Machine-learning estimates, not calculations

## ferroelectric orthorhombic HfO2, complex of La on the Hf sublattice and Sn substituting for Hf at nearest-neighbour separation
ML-estimated HSE06 results
complex binding energy for total charge +2: 0.27 eV